Estimated by a model fitted to DFT

With ML-estimated r²SCAN+rVV10, we obtain for orthorhombic FeP2 (101) covered by orthorhombic AgCuS (110) a work of separation per unit area of 1.33 J/m2.
With ML-estimated r²SCAN+rVV10, we obtain for hexagonal K3P (10-10) covered by monoclinic Ta2O5 (100) a work of separation per unit area of 0.77 J/m2.